Surrogate-model predictions

Within surrogate r²SCAN+rVV10, monoclinic MgWO4(110) on top of rhombohedral InBO3(10-14) is found to have a separation work of 1.6 J m⁻². orthorhombic ScGe(001) on top of cubic Laves phase LuIr2(111) was studied in surrogate r²SCAN+rVV10, where its separation work equals 3.5 J m⁻². Within surrogate r²SCAN+rVV10, delafossite PtCoO2(0001) on top of hexagonal Cr2AlC(0001) is found to have a separation work of 7.5 J m⁻². Within surrogate r²SCAN+rVV10, Fm-3m ScS(100) on Pbca HfO2(001) (remark: this method failed a lab check: work of separation) is found to have a separation work of 1.7 J m⁻². cubic Li2Te(110) on top of orthorhombic Bi2S3(100) was studied in surrogate r²SCAN+rVV10, where its separation work equals 0.3 J m⁻². cubic HfW2(100) on top of hexagonal ZnO(11-20) was studied in surrogate r²SCAN+rVV10 (remark: this method failed a lab check: work of separation), where its separation work equals 3.4 J m⁻². Within surrogate r²SCAN+rVV10, tetragonal MgF2(110) on top of cubic TbNiSb(100) is found to have a separation work of 1 J m⁻². Fddd TiGe2(111) on I-42d SiO2(100) was studied in surrogate r²SCAN+rVV10 (remark: this method failed a lab check: work of separation), where its separation work equals 1.6 J m⁻². hexagonal TaSi2(0001) on top of β-Co(111) was studied in surrogate r²SCAN+rVV10, where its separation work equals 4.5 J m⁻². tetragonal TaP(103) on top of FeSi-type PdGa(110) was studied in surrogate r²SCAN+rVV10, where its separation work equals 2.3 J m⁻². Within surrogate r²SCAN+rVV10, Mn5Si3-type Ti5Si3(0001) on top of trigonal Co2AlSi2(0001) is found to have a separation work of 3.6 J m⁻². hexagonal Ti(10-11) on top of orthorhombic Ir3Si4(100) was studied in surrogate r²SCAN+rVV10, where its separation work equals 4.5 J m⁻². Within surrogate r²SCAN+rVV10, cubic PmPo(100) on top of hexagonal YCu5(0001) is found to have a separation work of 1.9 J m⁻². Within surrogate r²SCAN+rVV10, P63/mmc Hf(10-10) on I4/mmm TiGa3(101) is found to have a separation work of 3.3 J m⁻². Im-3m Na(100) on P-31m CdAs2O6(10-10) was studied in surrogate r²SCAN+rVV10 (remark: this method failed a lab check: work of separation), where its separation work equals 1.9 J m⁻². Within surrogate r²SCAN+rVV10, P-6m2 WC(11-20) on Fm-3m SrS(100) (remark: this method failed a lab check: work of separation) is found to have a separation work of 1.2 J m⁻². trigonal Sb2Te(0001) on top of tetragonal Tb2O2Te(103) was studied in surrogate r²SCAN+rVV10 (remark: this method failed a lab check: work of separation), where its separation work equals 0.5 J m⁻². Pmmn TaNi3(001) on Pna21 ZnGeN2(100) was studied in surrogate r²SCAN+rVV10 (remark: this method failed a lab check: work of separation), where its separation work equals 3 J m⁻². Within surrogate r²SCAN+rVV10, H-phase Ti2AlN(0001) on top of cubic Cs2TeBr6(111) (remark: this method failed a lab check: work of separation) is found to have a separation work of 1.8 J m⁻². Li2CO3(001) with a NiAl(110) overlayer was studied in surrogate r²SCAN+rVV10 (remark: this method failed a lab check: a work of adhesion's change between two substrates), where its ideal work of separation (W_sep) equals 0.4 J m⁻². hexagonal HfB2(10-11) on top of hexagonal Ru(10-11) was studied in surrogate r²SCAN+rVV10, where its separation work equals 4.9 J m⁻². cubic MgAu(110) on top of hexagonal Pt2Ge(10-11) was studied in surrogate r²SCAN+rVV10, where its separation work equals 2.5 J m⁻². Ibam Ti6Ge5(110) on Fm-3m TiN(100) was studied in surrogate r²SCAN+rVV10, where its separation work equals 1.9 J m⁻². Within surrogate r²SCAN+rVV10, cubic LaRu2(100) on top of B1 HoN(100) (remark: this method failed a lab check: work of separation) is found to have a separation work of 2.1 J m⁻².